Values estimated by a neural network for possibly hypothetical materials (not first-principles results):

| crystal | symmetry | case | functional | remark | result |
|---|---|---|---|---|---|
| rhombohedral Ti2Ga2SnPt | R-3m | - | ML-r²SCAN | - | dip reflectivity R_dip 44.5 % |
| Hg0.3125Zn0.6875Se0.375Te0.625/AlSb0.75As0.25 heterostructure grown on GaSb(110) | - | - | ML-HSE06 with spin–orbit coupling | - | estimated energy gap of Hg0.3125Zn0.6875Se0.375Te0.625 0.94 eV |
| orthorhombic La3Mg2Cu3In | Amm2 | - | ML-r²SCAN | - | D(EF) 0.78 per eV per atom |
| Ti5Ru2B8 | Cm | - | ML-r²SCAN | - | density 5.97 g/cm3 |
| CsKLa2Cu2Te6 | Cm | - | ML-r²SCAN+rVV10 shifted to the HSE06 gap | - | refractive index at 589 nm for light polarized along c 3.10 |
| NiGaSe2 | Cc | - | ML-r²SCAN+rVV10 shifted to the HSE06 gap | - | η_max of an ideal 0.5 μm thick solar cell (direct transitions only) 29.4 % |
| tetragonal Y2NbIr4Ga3 | P-4m2 | - | ML-r²SCAN | - | lowest plasmon energy ħω_pl 15.6 eV |
| Tl4Fe4(PO4)5 | Cc | - | ML-r²SCAN+U shifted to the HSE06 gap | - | E_onset (direct absorption, α = 10/μm) 3.57 eV |
| hexagonal WRu6Ir | P-6m2 | - | ML-r²SCAN | - | reflectance at a wavelength of 550 nm 67.1 % |
| monoclinic Ca8Rh2In | C2 | neutral Ca vacancy (VCa), Ca-rich | ML-r²SCAN | - | unrelaxed formation energy E_f 1.73 eV |
| ScPt(111)/CaAgAs(10-10) interface | - | - | ML-r²SCAN+rVV10 with HSE06 band edges | this method failed a lab check | p-type Schottky barrier -0.05 eV |
| cubic AlNiF5 | Im-3m | - | ML-r²SCAN and HSE06 | - | ionic dielectric constant 2.73 |
| Ra5Se3S2O15 | P3 | - | ML-r²SCAN | - | IR intensity summed over all modes 12483 km/mol |
| tetragonal Pt2RhCu | I4/mmm | - | ML-r²SCAN | - | localised surface plasmon Q factor (−ε1/ε2) for 633 nm light 0.73 |
| hexagonal Cs6Sr4Pa2HgS20 | P-6 | - | ML-r²SCAN with spin–orbit coupling | - | hole-band spin splitting 0.05 meV |
| hexagonal MoTe2(0001)/NaInS2(10-14) stack, coincidence cell 2 | - | - | ML-r²SCAN+rVV10 | - | shortest film–substrate distance 3.45 angstrom |